Q: What does ML-HSE06 + spin-orbit coupling give for the GaAs/Al₀.₀₆₂₅Ga₀.₉₃₇₅As₀.₅₆₂₅Sb₀.₄₃₇₅ heterojunction grown on GaAs(110) (remark: this method failed a lab check)?
A: The barrier height for holes going from the first layer to the second layer is -0.6 eV.

Q: What does ML-HSE06 + spin-orbit coupling give for the Ga₀.₈₇₅In₀.₁₂₅As/Al₀.₉₃₇₅In₀.₀₆₂₅P heterojunction grown on GaAs(001) (remark: this method failed a lab check)?
A: The barrier height for holes going from the first layer to the second layer is 0.9 eV.

Q: What does ML-HSE06 + spin-orbit coupling give for the In₀.₇₅Al₀.₁₂₅Ga₀.₁₂₅As/In₀.₃₁₂₅Al₀.₆₈₇₅As₀.₅₆₂₅Sb₀.₄₃₇₅ heterojunction grown on Hg₀.₆₈₇₅Cd₀.₃₁₂₅Se(001) (remark: this method failed a lab check)?
A: The barrier height for holes going from the first layer to the second layer is -0.1 eV.

Q: What does ML-HSE06 + spin-orbit coupling give for the Cd₀.₅₆₂₅Zn₀.₄₃₇₅Se/Hg₀.₆₂₅Cd₀.₃₇₅S₀.₇₅Se₀.₂₅ heterojunction grown on InP(001) (remark: this method failed a lab check)?
A: The barrier height for holes going from the first layer to the second layer is -0.1 eV.

Task: estimate the ML-HSE06 + spin-orbit coupling result for the Hg₀.₂₅Mg₀.₇₅S₀.₆₈₇₅Te₀.₃₁₂₅/Al₀.₈₇₅Ga₀.₁₂₅As₀.₇₅Sb₀.₂₅ heterojunction grown on GaSb(001) (remark: this method failed a lab check).
Answer: barrier height for holes going from the first layer to the second layer -0.9 eV

Task: estimate the ML-HSE06 + spin-orbit coupling result for the In₀.₆₂₅Ga₀.₃₇₅As₀.₈₁₂₅P₀.₁₈₇₅/Hg₀.₆₈₇₅Mg₀.₃₁₂₅S₀.₆₈₇₅Se₀.₃₁₂₅ heterojunction grown on InP(001) (remark: this method failed a lab check).
Answer: barrier height for holes going from the first layer to the second layer 0.7 eV

Q: What does ML-HSE06 + spin-orbit coupling give for the In₀.₄₃₇₅Al₀.₅₆₂₅As₀.₄₃₇₅P₀.₅₆₂₅/ZnS heterojunction grown on InP(001) (remark: this method failed a lab check)?
A: The barrier height for holes going from the first layer to the second layer is 0.6 eV.

Q: What does ML-HSE06 + spin-orbit coupling give for the Ga₀.₄₃₇₅Al₀.₅₆₂₅Sb/In₀.₅Al₀.₅As₀.₃₁₂₅Sb₀.₆₈₇₅ heterojunction grown on InP₀.₃₇₅Sb₀.₆₂₅(001) (remark: this method failed a lab check)?
A: The barrier height for holes going from the first layer to the second layer is 0.1 eV.

Q: What does ML-HSE06 + spin-orbit coupling give for Si0.15625Ge0.84375/Ge on Si0.25Ge0.75(110) (remark: this method failed a lab check)?
A: The barrier height for holes going from the first layer to the second layer is -0.2 eV.

Task: estimate the ML-HSE06 + spin-orbit coupling result for Ge/In0.5625Al0.4375As on Si0.375Ge0.625(001) (remark: this method failed a lab check).
Answer: barrier height for holes going from the first layer to the second layer 0.6 eV

Task: estimate the ML-HSE06 + spin-orbit coupling result for the Ga₀.₀₆₂₅Al₀.₉₃₇₅Sb/Al₀.₂₅In₀.₇₅As heterojunction grown on Al₀.₅₆₂₅Ga₀.₄₃₇₅Sb(001) (remark: this method failed a lab check).
Answer: barrier height for holes going from the first layer to the second layer 0.2 eV

Q: What does ML-HSE06 + spin-orbit coupling give for the Ga₀.₃₁₂₅Al₀.₆₈₇₅P/ZnTe₀.₁₈₇₅Se₀.₈₁₂₅ heterojunction grown on GaAs(110) (remark: this method failed a lab check)?
A: The barrier height for holes going from the first layer to the second layer is -0.1 eV.